BaRaTa₆Te₆ (P6₃/m, no. 176); ML-r²SCAN+rVV10; ΔHf -0.76 eV atom⁻¹